Properties predicted by machine learning for materials that may not exist

We ran ML-r2SCAN with HSE06 band edges on a P vacancy defect ($\mathrm{v_{P}}$) in Al$_2$Cd$_3$InP$_3$Se$_3$ (space group Pna2$_1$) (remark: further charges may be stable) and found that its acceptor ionization energy (0/1−) is 1.48 eV.
When a Nb-on-Pb antisite ($\mathrm{Nb_{Pb}}$) in PbNb$_2$O$_7$ (space group Pa$\bar{3}$) is calculated with ML-r2SCAN with HSE06 band edges (remark: further charges may be stable), the acceptor ionization energy (0/1−) is 3.25 eV.
We ran ML-r2SCAN+rVV10 with HSE06 band edges on a Sb-on-S antisite ($\mathrm{Sb_{S}}$) in BiSbSe$_2$S$_2$ (space group Cmc2$_1$) (remark: further charges may be stable) and found that its acceptor ionization energy (0/1−) is 0.73 eV.
We ran ML-r2SCAN with HSE06 band edges on a Si-for-N substitution ($\mathrm{Si_{N}}$) in Mg$_8$B$_5$N$_{10}$I (space group Imma) (remark: further charges may be stable) and found that its acceptor ionization energy (0/1−) is 2.79 eV.
We ran ML-DD-RSH-CAM on an Al-for-C substitution ($\mathrm{Al_{C}}$) in C$_3$H$_6$N$_4$O (space group P2$_1$/c) (remark: further charges may be stable) and found that its acceptor ionization energy (0/1−) is 3.93 eV.
When K on H's site in C23H22O5 (space group P1) is calculated with ML-r2SCAN with HSE06 band edges (remark: further charges may be stable), the acceptor ionization energy (0/1−) is 3.57 eV.
We ran ML-r2SCAN with HSE06 band edges on a native N interstitial ($\mathrm{N_{i}}$) in Sr$_2$O(CN$_2$) (space group R$\bar{3}$m) (remark: further charges may be stable) and found that its acceptor ionization energy (0/1−) is 2.47 eV.
We ran ML-DFT-HSE06 on an Y vacancy defect ($\mathrm{v_{Y}}$) in YPdAs (space group F$\bar{4}$3m) (remark: further charges may be stable) and found that its acceptor ionization energy (0/1−) is 0.01 eV.